Estimates from a network trained on simulations for real and hypothetical materials.

With ML-r2SCAN+rVV10, we obtain for Pd2B(010)/La3TaO7(001) (remark: this method failed a lab check) a separation work of 1.26 J/m^2.
With ML-r2SCAN meta-GGA, we obtain for a neutral vacant N site in Co14Ga15N (P4) (in the nitrogen-rich limit) a defect formation enthalpy ΔHf of 0.62 eV.